Estimates, from a fitted model

# ML-estimated melting point T_m [kelvins]; ML-estimated volume per atom [Å³ per atom]
Pt₁₀Y₇ 1898 20.0
Li₂BeSnS₄ 1222 19.58
KTl 659 35.9
BH₃C₉Br₄N₂F₂ 518 15.83
Bi₂Tm₃SO 1656 24.3
KBiTe2 (R-3m) 1028 36.3
AuZr 1896 19.63
SnPd₇ 1570 15.26